According to ML-r2SCAN+rVV10 and r2SCAN, monoclinic YGaSe3 (space group Pm, no. 6) has a position of the strongest infrared absorption band of 193 cm-1.
At the ML-DFT-r2SCAN level, tetragonal NaNdSe2 (space group P4_2/mcm, no. 132) shows a position of the strongest infrared absorption band of 126 cm-1.
At the ML-r2SCAN+rVV10 and r2SCAN level, tetragonal BaMg4Te5 (space group I4/mmm, no. 139) shows a position of the strongest infrared absorption band of 144 cm-1.
At the ML-DFT-r2SCAN level, orthorhombic SrIn4Al4TiO15 (space group Cmmm, no. 65) shows a position of the strongest infrared absorption band of 474 cm-1.
At the ML-r2SCAN+rVV10 and r2SCAN level, hexagonal KGeAs (space group P6_3mc, no. 186) shows a position of the strongest infrared absorption band of 207 cm-1.
At the ML-r2SCAN+U and HSE06 level, triclinic Ba2SrCr2SnO9 (space group P1, no. 1) shows a position of the strongest infrared absorption band of 305 cm-1.
At the ML-DFT-r2SCAN level, MgSbTaO6 (space group P-31c) shows a position of the strongest infrared absorption band of 417 cm-1.
At the ML-r2SCAN+rVV10 and r2SCAN level, orthorhombic Sb2CS4 (space group Pnma, no. 62) shows a position of the strongest infrared absorption band of 760 cm-1.
At the ML-r2SCAN+rVV10 and r2SCAN level, orthorhombic Rb2Te2 (space group Pbam, no. 55) shows a position of the strongest infrared absorption band of 88 cm-1.
According to ML-DFT-r2SCAN, Ba3Tm2O5F2 (space group I4/mmm) has a position of the strongest infrared absorption band of 325 cm-1.
At the ML-DFT-r2SCAN level, trigonal Ga4Tl2O9 (space group P-3c1, no. 165) shows a position of the strongest infrared absorption band of 393 cm-1.
According to ML-DFT-r2SCAN, trigonal Cs3AgCr2O8 (space group P-3m1, no. 164) has a position of the strongest infrared absorption band of 869 cm-1.
According to ML-r2SCAN+rVV10 and r2SCAN, Li2Hg4AsS4BrCl4 (space group I-42m) has a position of the strongest infrared absorption band of 243 cm-1.
At the ML-r2SCAN+rVV10 and r2SCAN level, monoclinic RbLiCaMoO6 (space group Cc, no. 9) shows a position of the strongest infrared absorption band of 663 cm-1.
At the ML-DFT-r2SCAN level, Sr4TeO6 (space group Cc) shows a position of the strongest infrared absorption band of 363 cm-1.
According to ML-r2SCAN+rVV10 and r2SCAN, BaGaAlS4 (space group P4/nbm) has a position of the strongest infrared absorption band of 373 cm-1.